Estimates, from a fitted model

Columns: ML-estimated thermal conductivity [W/(m K)]; ML-estimated bulk modulus [GPa]
V0.2Ag0.8SbSeO | 0.55 48
Zr2RuBi | 9.0 130
Dy5TaMoO13 | 1.45 150
Ir2Se3 | 6.8 130
Ni0.92As0.08 | 39.0 180
Al0.18Zn0.9Sb0.1Te0.82 | 2.63 48
Al2Cu3MoS8 | 1.83 37
CdBr | 1.11 21
Gd3ScO6 | 4.46 150
SiNiSe3 | 4.22 38
Dy3V3Fe2O15 | 3.29 120
YAgSeO | 1.73 80
Si3N3.5245Li0.1855O0.22 | 21.2 190
GaPSe3 | 1.82 30
Rb2AgBiBr6 | 0.366 23
Be4AgSn3As2P3 | 3.09 69
Ba0.88Eu0.12Co1.9Sb2 | 7.6 55
Ho6Bi2Ir | 2.29 67
RbErCdS3 | 1.38 35
CuCo0.86Sn1.14S4 | 1.79 78
Cd3As2Ru3O2F20 | 1.35 44
Ca0.5Cu0.5FeO2 | 4.25 130
SrTeO2(SO3) | 1.34 42
Rh3Fe5SiO14 | 5.8 210
SeAsO4 | 4.27 42
Ta0.8924S0.0276As | 6.7 180
Ca0.75Sr0.25O | 8.2 110
AlGaBi2 | 8.0 49
Be0.05Zn0.95Se | 7.4 66
SnHgAs2 | 2.86 60
BaCu3S2O10 | 1.80 57
NbNiAs | 4.98 180